Estimated by a model fitted to DFT

With estimated HSE06, we obtain for one Sb atom in place of a host B atom immediately neighbouring the S_N substitutional defect in bulk hexagonal BN (remark: shallow levels aren't counted) a +3/+1 level, VBM-referenced of 1.14 eV.
With ML-estimated HSE06, we obtain for the C_i defect adjacent to a single O vacancy in tetragonal SrTiO3 [I4/mcm] (remark: shallow levels aren't counted) a ε(+3/+2) referenced to the valence band edge of 2.53 eV.
With ML-HSE06, we obtain for substitutional Cu on the Zn site directly beside a single Ni atom replacing Zn in B4 ZnO (remark: shallow levels aren't counted) a E(+2/+1) − E_VBM of 0 eV.
Calculations on Ag on Si's site next to O on C's site in 4H-SiC with ML-HSE06 yield a pair binding energy (Ag_Si(-2) + O_C(+2) → Ag_Si–O_C(0)) of 3.67 eV.
Calculations on the Cr_i-O_i pair in α-Al2O3 [R-3c] with surrogate HSE06 (remark: shallow levels aren't counted) yield a ε(+3/+2) referenced to the valence band edge of 1.47 eV.
Calculations on a Cu_i interstitial beside N substituting for O in sinoite (Si2N2O) with estimated HSE06 yield a binding energy (positive if they attract) (Fermi level at the valence band's top) of 0.31 eV.
Calculations on Cd on Al's site next to interstitial Na in wurtzite AlN with ML-HSE06 yield a binding energy (Fermi level at mid-gap) of 0.78 eV.
With estimated HSE06, we obtain for the W_Zr-Y_Zr complex in monoclinic ZrO2 a binding energy (positive if they attract) (Fermi level at mid-gap) of 0.58 eV.